# Predictions of a model fitted to DFT

Q: What does ML-r2SCAN+rVV10 with HSE06 band edges give for orthorhombic Pd<sub>3</sub>Te<sub>2</sub> (010) deposited on orthorhombic LaInO<sub>3</sub> (001) (remark: this method failed a lab check)?
A: The E<sub>c</sub> − E<sub>F</sub> at the interface is 2.17 eV.

Q: What does ML-HSE06 + SOC give for the interface of In<sub>0.0625</sub>Ga<sub>0.9375</sub>P<sub>0.1875</sub>Sb<sub>0.8125</sub> with CdSe on a (001) ZnTe substrate (remark: this method failed a lab check)?
A: The E<sub>v</sub>(In<sub>0.0625</sub>Ga<sub>0.9375</sub>P<sub>0.1875</sub>Sb<sub>0.8125</sub>) - E<sub>v</sub>(CdSe) is 1.34 eV.

Task: estimate the ML-DFT-r2SCAN result for a-Co-B-Cr (20 at.% B and 13 at.% Cr, balance Co) (remark: a learned potential made the glass).
Answer: density 8.04 g/cm3

Task: estimate the ML-r2SCAN+rVV10 result for Eu<sub>5</sub>Bi<sub>3</sub> (space group P6<sub>3</sub>/mcm).
Answer: ΔH<sub>f</sub> -1.07 eV/atom

Task: estimate the ML-r2SCAN+rVV10 result for a film of Tl (0001) on rock salt-structured VC (110) (remark: this method failed a lab check).
Answer: work of interfacial separation per unit area 1.84 J m⁻²

Task: estimate the ML-DFT-r2SCAN result for the (02-27) face of Y<sub>4</sub>In<sub>2</sub>O<sub>9</sub> (space group R32).
Answer: surface energy 1.26 J m⁻²

Q: What does ML-r2SCAN+rVV10 give for monolayer GaTe supported on NiTe<sub>2</sub>?
A: The W<sub>ad</sub> (unrelaxed) is 0.25 J m⁻².

Q: What does ML-DFT-r2SCAN give for Sc<sub>2</sub>Fe<sub>3</sub>O<sub>4</sub> (space group Cmc2<sub>1</sub>)?
A: The ΔH<sub>f</sub> is -2.22 eV/atom.

Task: estimate the ML model of a dielectric-dependent hybrid + SOC result for La0.5Bi0.5ScO3/KTaO3 on SrTiO3(001) (remark: this method failed a lab check).
Answer: E<sub>c</sub>(KTaO<sub>3</sub>) - E<sub>c</sub>(La<sub>0.5</sub>Bi<sub>0.5</sub>ScO<sub>3</sub>) -1.10 eV

Q: What does ML-r2SCAN+rVV10 give for Ga(010) on ZrSiO4(100) (zircon structure) (remark: this method failed a lab check)?
A: The work of interfacial separation per unit area is 0.75 J m⁻².

Q: What does ML-r2SCAN+rVV10 give for I4/mmm ZrAl3(001) on P212121 BaGeO3(001) (remark: this method failed a lab check)?
A: The interface separation energy is 0.91 J m⁻².

Q: What does ML-DFT-HSE06 give for P on Pu's site in YPu7Np8Tl16Se32 (space group P2/m) (remark: further charges may be stable)?
A: The (+1/0) CTL above the VBM is 0.37 eV.

Q: What does ML-DFT-r2SCAN give for YIr2O6 (space group C2/m)?
A: The plasma energy is 1.07 eV.

Q: What does ML-r2SCAN+rVV10 with HSE06 band edges give for Pt(001) on BaO(110) (rock salt structure)?
A: The E<sub>c</sub> − E<sub>F</sub> at the interface is 1.31 eV.

Task: estimate the ML-DFT-r2SCAN result for Rh3Al on amorphous ZrO2 with 2 O/nm² between them (remark: a learned potential made the glass).
Answer: W<sub>sep</sub> (unrelaxed) 2.69 J m⁻²

Q: What does ML-r2SCAN+rVV10 give for amorphous Nb75Pb25 oxide (remark: a learned potential made the glass)?
A: The Young's modulus (Y) is 51.9 GPa.